According to ML-r²SCAN, Ca2N on Si(111), with segregated Se has an interface energy E_int of -0.6 J/m².
At the ML-r²SCAN level, InGaP2(110) with an YSi overlayer shows an interface energy E_int of -0.6 J/m².
At the ML-r²SCAN level, ZnO(000-1) with a Mg overlayer shows an interface energy E_int of -6.8 J/m².
According to ML-r²SCAN, CdTe(001) with a NiGe overlayer has an interface energy E_int of 1.1 J/m².
At the ML-r²SCAN level, Y3Si5 on 4H-SiC(000-1) shows an interface energy E_int of 1.6 J/m².
According to ML-r²SCAN, Na on InGaP2(001) has an interface energy E_int of -0.5 J/m².
At the ML-r²SCAN level, H-terminated diamond(110) with a Gd overlayer shows an interface energy E_int of -0.1 J/m².
At the ML-r²SCAN level, Cd2SeTe(001) with an Y3Si5 overlayer shows an interface energy E_int of -0.5 J/m².
At the ML-r²SCAN level, GaAs(001) with a Pd3Pb overlayer shows an interface energy E_int of 0.3 J/m².
At the ML-r²SCAN level, β-Ga2O3(100) with a Sn overlayer shows an interface energy E_int of 1.1 J/m².
At the ML-r²SCAN level, ZnS(001) with a TaPd2 overlayer shows an interface energy E_int of 1.0 J/m².
According to ML-r²SCAN, Si(001) with a Hf3Ge2 overlayer, with Er segregation has an interface energy E_int of 0.4 J/m².